Learned estimates of DFT results for possibly hypothetical materials:

ML-r²SCAN+rVV10 run on Fm3̄m RbCl(100) grown on Cmcm La₃TaO₇(001) finished: interface dipole = -0.6 eV
ML-r²SCAN+rVV10 run on Aea2 Si₂CN₄(100) grown on P4₁2₁2 SiO₂(001) finished: interface dipole = -1.6 eV